Values estimated by a neural network for real and hypothetical materials (not calculations):

Co(0001) on SrF2(111) (fluorite structure) was studied in ML-r2SCAN+rVV10 (remark: this method failed a lab check), where its ideal work of separation equals 0.5 J/m2.
amorphous SiO2/HfO2 with a mixed-oxide dipole layer (75% Nb, 25% Ti) was studied in ML-r2SCAN (remark: a learned potential made the glass; this method failed a lab check; the HfO2 is largely crystalline), where its threshold voltage shift equals -0.20 V.
Within ML-r2SCAN, amorphous Hf15Al13.2Zr9.4O49.9N12.5 (remark: a learned potential made the glass) is found to have a DC dielectric constant of 19.
Within ML-HSE06, the Rb vacancy in KRbTeF6 in P3 (remark: further charges may be stable) is found to have a (+/0) donor level above the valence band of 0.8 eV.
the Fm-3m LiF(100)/I23 Bi12SiO20(110) interface was studied in ML-r2SCAN+rVV10 (remark: this method failed a lab check), where its ideal work of separation equals 0.4 J/m2.
Within ML-r2SCAN with hybrid band edges, an amorphous Sr0.7Al0.3O1.15/Ga2AsP gate stack (remark: a learned potential made the glass; this method failed a lab check) is found to have a conduction band offset (Sr0.7Al0.3O1.15 relative to Ga2AsP) of 1.3 eV.
Within ML-r2SCAN+rVV10, amorphous Sn83In12Al5 oxide (remark: a learned potential made the glass) is found to have a per-atom formation energy of -1.8 eV/atom.
the Fm-3m HfN(100)/P2/c ScNbO4(010) interface, coincidence cell 2 was studied in ML-r2SCAN+rVV10 (remark: this method failed a lab check), where its ideal work of separation equals 1.9 J/m2.